Machine-learning estimates, not calculations

We ran estimated r2SCAN on Ni on interstitial sites in the +3 charge state in monoclinic ZrO2 and found that its energy barrier for diffusion (excluding formation) is 3.32 eV. When the +2 state of the interstitial Ru atom in zinc-blende ZnS is calculated with estimated r2SCAN, the migration barrier is 1.32 eV. When interstitially diffusing W carrying total charge +2 in TiO2 [P42/mnm] (rutile) is calculated with ML-r2SCAN, the migration barrier is 1.86 eV. We ran surrogate HSE06 on the +1 state of interstitial Ni in SiC [F-43m] (3C) and found that its migration barrier is 1.94 eV.